# Output of a DFT surrogate for real and hypothetical materials (not calculations)

ML-DFT (r2SCAN) run on a-Co₇Fe₇₉Zr₁₄ (remark: a learned potential made the glass) finished: mass per unit volume = 7.58 g/cm^3
ML-r2SCAN+rVV10 run on non-crystalline Al₀.₆₁Hf₀.₁₇Sc₀.₁₄Si₀.₀₈O₁.₆₂₅ (remark: a learned potential made the glass) finished: mass per unit volume = 4.52 g/cm^3
ML-r2SCAN+rVV10 run on non-crystalline La₀.₆₄Zr₀.₂₆Ta₀.₁O₁.₇₃ (remark: a learned potential made the glass) finished: mass per unit volume = 6.30 g/cm^3
ML-r2SCAN+rVV10 run on non-crystalline As₃₈Ge₄₀Se₂₂ (remark: a learned potential made the glass) finished: mass per unit volume = 4.90 g/cm^3